caesium selenide    ML-estimated enthalpy of formation    -1.3 eV/atom